Predictions of a model fitted to DFT:

Calculations on a film of tetragonal TiH2(101) on monoclinic Bi2O3(010) with ML-r2SCAN+rVV10 (remark: this method failed a lab check) yield a work of separation of 1.00 J m⁻². With ML-r2SCAN+rVV10, we obtain for a film of tetragonal TaO2(100) on tetragonal Ba2Nb5O9(001) (remark: this method failed a lab check) a work of separation of 1.19 J m⁻². Calculations on a film of cubic Gd2Ti2O7(100) on monoclinic Mg3P2O8(011) with ML-r2SCAN+rVV10 (remark: this method failed a lab check) yield a work of separation of 1.21 J m⁻². Calculations on P21212 Pd7Se4(100) on P-1 HfTiO4(001) [baddeleyite (001)] with ML-r2SCAN+rVV10 (remark: this method failed a lab check) yield a work of separation of 0.91 J m⁻². Calculations on a film of cubic Ca3BiN(100) on tetragonal IrO2(100) with ML-r2SCAN+rVV10 (remark: this method failed a lab check) yield a work of separation of 2.60 J m⁻². Calculations on a film of cubic Sr3SnO(100) on cubic C(110), lattice match 4 with ML-r2SCAN+rVV10 (remark: this method failed a lab check) yield a work of separation of 2.27 J m⁻². With ML-r2SCAN+rVV10, we obtain for a film of monoclinic AlNbO4(001) on cubic KI(100) (remark: this method failed a lab check) a work of separation of 0.30 J m⁻². Calculations on a film of cubic NbC(100) on tetragonal Co2B(110), lattice match 4 with ML-r2SCAN+rVV10 (remark: this method failed a lab check) yield a work of separation of 3.57 J m⁻². With ML-r2SCAN+rVV10, we obtain for a film of cubic BaMoO3(110) on orthorhombic Zn2SnO4(001) [spinel (100)] (remark: this method failed a lab check) a work of separation of 1.62 J m⁻². Calculations on a film of hexagonal TaB2(10-11) on orthorhombic Bi2SiO5(100) with ML-r2SCAN+rVV10 (remark: this method failed a lab check) yield a work of separation of 1.81 J m⁻². With ML-r2SCAN+rVV10, we obtain for a film of cubic CoCr2O4(111) on cubic CaS(100) (remark: this method failed a lab check) a work of separation of 1.09 J m⁻². Calculations on a film of cubic SrO(100) on tetragonal AgAlTe2(101) with ML-r2SCAN+rVV10 (remark: this method failed a lab check) yield a work of separation of 0.65 J m⁻². With ML-r2SCAN+rVV10, we obtain for a film of hexagonal Mg(10-10) on orthorhombic BaSi2O5(100) (remark: this method failed a lab check) a work of separation of 0.44 J m⁻². With ML-r2SCAN+rVV10, we obtain for P4/mmm MnGa(001) on Pm-3m TiIr3(100) (remark: this method failed a lab check) a work of separation of 5.68 J m⁻². With ML-r2SCAN+rVV10, we obtain for P63/mmc Sr(0001) on R-3m RbLaSe2(10-14) (remark: this method failed a lab check) a work of separation of 0.55 J m⁻². With ML-r2SCAN+rVV10, we obtain for a film of orthorhombic CrB4(100) on monoclinic HfO2(111) (remark: this method failed a lab check) a work of separation of 2.29 J m⁻². With ML-r2SCAN+rVV10, we obtain for a film of cubic Pd(100) on cubic ZrRu(110) (remark: this method failed a lab check) a work of separation of 4.77 J m⁻². With ML-r2SCAN+rVV10, we obtain for a film of orthorhombic Bi2O2S(021) on tetragonal TaO2(100) (remark: this method failed a lab check) a work of separation of 0.93 J m⁻². Calculations on a film of cubic Ca(100) on cubic BP(110) with ML-r2SCAN+rVV10 (remark: this method failed a lab check) yield a work of separation of 1.98 J m⁻². Calculations on a film of cubic Ir(100) on rhombohedral RbDyS2(0001) with ML-r2SCAN+rVV10 (remark: this method failed a lab check) yield a work of separation of 0.54 J m⁻². With ML-r2SCAN+rVV10, we obtain for a film of rhombohedral BiAlO3(11-20) on cubic MgAl2O4(100) (remark: this method failed a lab check) a work of separation of 3.93 J m⁻². Calculations on a film of cubic Cr(110) on tetragonal Ir3Si(001) with ML-r2SCAN+rVV10 (remark: this method failed a lab check) yield a work of separation of 5.82 J m⁻². With ML-r2SCAN+rVV10, we obtain for a film of cubic Pd3Sn(100) on orthorhombic BiTaO4(010) (remark: this method failed a lab check) a work of separation of 0.99 J m⁻². With ML-r2SCAN+rVV10, we obtain for Fd-3m C(111) on Pnnm InS(010) (remark: this method failed a lab check) a work of separation of 3.19 J m⁻². Calculations on Pm-3m TmMg(110) on Pbam PbZrO3(100) with ML-r2SCAN+rVV10 (remark: this method failed a lab check) yield a work of separation of 1.73 J m⁻². With ML-r2SCAN+rVV10, we obtain for a film of cubic BaS(100) on rhombohedral Bi2Se3(0001) (remark: this method failed a lab check) a work of separation of 0.33 J m⁻². Calculations on a film of cubic CrN(100) on cubic BaS(100) with ML-r2SCAN+rVV10 (remark: this method failed a lab check) yield a work of separation of 0.67 J m⁻². With ML-r2SCAN+rVV10, we obtain for C2/m Pt3Si(10-1) on P-3m1 CaMg2N2(0001) (remark: this method failed a lab check) a work of separation of 1.94 J m⁻². Calculations on a film of cubic Li2O(111) on tetragonal CuAlTe2(001) with ML-r2SCAN+rVV10 (remark: this method failed a lab check) yield a work of separation of 0.20 J m⁻². With ML-r2SCAN+rVV10, we obtain for a film of orthorhombic Ca3Ti2O7(110) on tetragonal KInTe2(100) (remark: this method failed a lab check) a work of separation of 0.38 J m⁻². With ML-r2SCAN+rVV10, we obtain for Fm-3m Ca(111) on Cmc21 Si2N2O(010) (remark: this method failed a lab check) a work of separation of 2.87 J m⁻². Calculations on Pna21 ZnSiN2(010) on Fm-3m ScSe(100) with ML-r2SCAN+rVV10 (remark: this method failed a lab check) yield a work of separation of 1.84 J m⁻².